| compound | space group | functional | reflectivity at 650 nm [%] |
|---|---|---|---|
| CaFe4Ag5 | P63/mmc | ML-r²SCAN | 62.1 |
| SrMn2CoCu3Sn | R-3m | ML-r²SCAN | 56.4 |